compound & symmetry & functional & mean interband ε2 from 800 to 2500 nm \\
\hline
Zn$_{3}$In & P4/mmm, tetragonal & ML-r²SCAN & 53.2 \\
Ga$_{4}$ZnPd$_{3}$Ca$_{2}$ & P-4m2, tetragonal & ML-r²SCAN & 41.8 \\
FeIrSi4 & P-42m & ML-r²SCAN & 24.6 \\
RuGa$_{2}$Zn$_{16}$Hf$_{12}$ & Fm-3m, cubic & ML-r²SCAN & 41.8 \\
ZnP3O9 & Cc & ML-r²SCAN & 3.3 \\
Rh$_{4}$Zn$_{3}$ & R-3, rhombohedral & ML-r²SCAN & 59.0 \\
IrMg$_{2}$Sc & Cmcm, orthorhombic & ML-r²SCAN & 31.0 \\
AlGaAg & I4mm, tetragonal & ML-r²SCAN & 58.7 \\
CuTi$_{2}$Zr$_{3}$ & P4/mmm, tetragonal & ML-r²SCAN & 50.1 \\
Ga$_{4}$AuPdMg$_{2}$ & Amm2, orthorhombic & ML-r²SCAN & 38.4 \\
Nb3W5Se3S5N9 & Amm2 & ML-r2SCAN+rVV10 & 1.7 \\
Al$_{2}$RhSr & P4/n, tetragonal & ML-r²SCAN & 32.1 \\